Task: estimate the ML-r2SCAN result for the crystalline Ta3W/Al2O3 interface (remark: a learned potential made the glass).
Answer: unrelaxed interfacial separation energy per unit area 3.23 J/m²

Q: What does ML-r2SCAN give for the BaOs/HfSiO4 interface (remark: a learned potential made the glass)?
A: The unrelaxed interfacial separation energy per unit area is 1.97 J/m².

Task: estimate the ML-r2SCAN result for the AlCd/ZrO2 interface (remark: a learned potential made the glass).
Answer: unrelaxed interfacial separation energy per unit area 1.57 J/m²

Q: What does ML-r2SCAN give for the Ru3V/HfO2 interface (remark: a learned potential made the glass)?
A: The unrelaxed interfacial separation energy per unit area is 2.36 J/m².

Q: What does ML-r2SCAN give for the crystalline Ti3Si/ZrO2 interface (remark: a learned potential made the glass)?
A: The unrelaxed interfacial separation energy per unit area is 4.41 J/m².

Q: What does ML-r2SCAN give for Rh3Fe on amorphous Al2O3 (remark: a learned potential made the glass)?
A: The unrelaxed interfacial separation energy per unit area is 1.42 J/m².

Q: What does ML-r2SCAN give for the crystalline Nb3Pb/SiO2 interface (remark: a learned potential made the glass)?
A: The unrelaxed interfacial separation energy per unit area is 0.99 J/m².

Task: estimate the ML-r2SCAN result for the crystalline InTcC2/Al2O3 interface (remark: a learned potential made the glass).
Answer: unrelaxed interfacial separation energy per unit area 0.92 J/m²

Q: What does ML-r2SCAN give for the Ir3Ba/SiO2 interface (remark: a learned potential made the glass)?
A: The unrelaxed interfacial separation energy per unit area is 1.35 J/m².

Task: estimate the ML-r2SCAN result for crystalline WMg on amorphous Al2O3 with 2 O/nm² between them (remark: a learned potential made the glass).
Answer: unrelaxed interfacial separation energy per unit area 2.78 J/m²

Task: estimate the ML-r2SCAN result for the crystalline TaZr/SiO2 interface (remark: a learned potential made the glass).
Answer: unrelaxed interfacial separation energy per unit area 3.06 J/m²

Q: What does ML-r2SCAN give for the Al3Ga/HfO2 interface, interfacial oxygen 2 nm⁻² (remark: a learned potential made the glass)?
A: The unrelaxed interfacial separation energy per unit area is 2.64 J/m².

Task: estimate the ML-r2SCAN result for the Ga3Al/HfO2 interface, interfacial oxygen 7 nm⁻² (remark: a learned potential made the glass).
Answer: unrelaxed interfacial separation energy per unit area 3.64 J/m²

Task: estimate the ML-r2SCAN result for crystalline WN on amorphous ZrO2 with 4.5 O/nm² between them (remark: a learned potential made the glass).
Answer: unrelaxed interfacial separation energy per unit area 4.22 J/m²

Task: estimate the ML-r2SCAN result for the Sc3Pd/SiO2 interface (remark: a learned potential made the glass).
Answer: unrelaxed interfacial separation energy per unit area 3.39 J/m²

Task: estimate the ML-r2SCAN result for the Ir3Mo/HfO2 interface (remark: a learned potential made the glass).
Answer: unrelaxed interfacial separation energy per unit area 2.35 J/m²